an ML model of a dielectric-dependent hybrid + SOC predicts that the YAl0.25In0.75O3/LaGaO3 heterojunction, strained to PbTiO3 (001) (remark: this method failed a lab check) has a valence band step from LaGaO3 to YAl0.25In0.75O3 of 0.17 eV.
an ML model of a dielectric-dependent hybrid + SOC predicts that the PbSnO3/Ba0.5Sr0.5TiO3 heterojunction, strained to Ba0.5Pb0.5Hf0.25Sn0.75O3 (001) (remark: this method failed a lab check) has a valence band step from Ba0.5Sr0.5TiO3 to PbSnO3 of 0.09 eV.
an ML model of a dielectric-dependent hybrid + SOC gives KNb0.5Sb0.5O3/CaZrO3 on SrTiO3(001) (remark: this method failed a lab check) a valence band step from CaZrO3 to KNb0.5Sb0.5O3 of -0.20 eV.
an ML model of a dielectric-dependent hybrid + SOC predicts that the β-AlIn0.5Ga0.5O3/β-AlGaO3 heterojunction, strained to β-Al0.25In0.25Ga1.5O3 (−201) (remark: this method failed a lab check) has a valence band step from β-AlGaO3 to β-AlIn0.5Ga0.5O3 of 0.33 eV.